Machine-learning estimates, not calculations

Within surrogate r2SCAN+rVV10, Fm-3m Ac(111) on P63/mmc Ta3AlC2(0001) is found to have a work of separation of 2.83 J/m².
Within surrogate r2SCAN+rVV10, Ir(111) on IrSi(011) (MnP structure) (remark: this method has passed no lab check, and failed one on pairs that react) is found to have a work of separation of 3.77 J/m².
tetragonal Hf3Si2(110) deposited on fcc Al(111) was studied in surrogate r2SCAN+rVV10, where its work of separation equals 3.54 J/m².
Within surrogate r2SCAN+rVV10, tetragonal Mn2Au(001) deposited on hexagonal LaSeF(10-10) (remark: this method failed a lab check: work of separation) is found to have a work of separation of 0.71 J/m².
Within surrogate r2SCAN+rVV10, Fd-3m LaRh2(110) on P21/c LaTaO4(001) (remark: this method failed a lab check: work of separation) is found to have a work of separation of 1.6 J/m².
tetragonal SrS2(001) deposited on orthorhombic BaCeO3(001) was studied in surrogate r2SCAN+rVV10, where its work of separation equals 1.03 J/m².
Within surrogate r2SCAN+rVV10, orthorhombic SrRuO3(100) deposited on rhombohedral MnTiO3(01-12) (remark: this method failed a lab check: work of separation) is found to have a work of separation of 1.58 J/m².
Within surrogate r2SCAN+rVV10, hexagonal NbN(10-11) deposited on orthorhombic ZrGe2(010) is found to have a work of separation of 3.68 J/m².
AlB2-type YSi2(10-10) deposited on hexagonal Hf(10-10) was studied in surrogate r2SCAN+rVV10, where its work of separation equals 3.33 J/m².
tetragonal BaNb7O9(001) deposited on cubic SrTl(110) was studied in surrogate r2SCAN+rVV10, where its work of separation equals 1.4 J/m².
Within surrogate r2SCAN+rVV10, orthorhombic YGe(010) deposited on cubic GaP(110) (remark: this method failed a lab check: work of separation) is found to have a work of separation of 1.49 J/m².
Within surrogate r2SCAN+rVV10, orthorhombic V3B4(112) deposited on fcc Al(110) is found to have a work of separation of 2.55 J/m².
Within surrogate r2SCAN+rVV10, MAX-phase Ti2AlN(0001) deposited on SiO2(001) (P41212) (remark: this method failed a lab check: work of separation) is found to have a work of separation of 3.13 J/m².
Within surrogate r2SCAN+rVV10, hexagonal Pr(0001) deposited on orthorhombic Ru5Si3(010) is found to have a work of separation of 3.73 J/m².
Within surrogate r2SCAN+rVV10, hcp Os(10-11) deposited on hexagonal Ho(10-11) is found to have a work of separation of 4.33 J/m².
I-42d ZnSnSb2(100) on P63mc BeO(11-20) was studied in surrogate r2SCAN+rVV10, where its work of separation equals 0.23 J/m².
P4/mmm Sr2Nb5O9(001) on I4/mmm Pt2Si(112) was studied in surrogate r2SCAN+rVV10, where its work of separation equals 1.76 J/m².
Within surrogate r2SCAN+rVV10, cubic SrTiO3(110) deposited on pyrochlore La2Zr2O7(110) is found to have a work of separation of 1.1 J/m².
cubic LaSb(100) deposited on scheelite CaWO4(101) was studied in surrogate r2SCAN+rVV10 (remark: this method failed a lab check: work of separation), where its work of separation equals 0.75 J/m².
Within surrogate r2SCAN+rVV10, hexagonal Pd2Si(10-10) deposited on zircon-type TbVO4(100) (remark: this method failed a lab check: work of separation) is found to have a work of separation of 1.18 J/m².
rhombohedral PdCoO2(01-12) deposited on rhombohedral RbHoSe2(0001) was studied in surrogate r2SCAN+rVV10 (remark: this method failed a lab check: work of separation), where its work of separation equals 0.37 J/m².
zircon-type CaCrO4(100) deposited on cubic Rb2PbCl6(111) was studied in surrogate r2SCAN+rVV10, where its work of separation equals 0.4 J/m².
monoclinic HfZrO4(102) [ferroelectric hafnia (210)] deposited on rhombohedral CaCO3(10-11) was studied in surrogate r2SCAN+rVV10, where its work of separation equals 1.55 J/m².
tetragonal LaOBr(001) deposited on hexagonal AgCoO2(0001) was studied in surrogate r2SCAN+rVV10, where its work of separation equals 0.52 J/m².